ML-DFT (r2SCAN) gives Ca$_{3}$Al$_{2}$TiSn$_{2}$O$_{12}$ (space group Pmn2$_{1}$) a hole effective mass of 4.9 m_e. ML-r2SCAN+rVV10 gives Zn$_{3}$Ga$_{3}$SnSbN$_{8}$ (space group P-1) a hole effective mass of 1.34 m_e. ML-DFT (r2SCAN) gives ThTeO5 (space group C2/c) a hole effective mass of 2.10 m_e. ML-r2SCAN+rVV10 predicts that CsLi$_{2}$At$_{3}$ (space group P-3m1) has a hole effective mass of 1.23 m_e.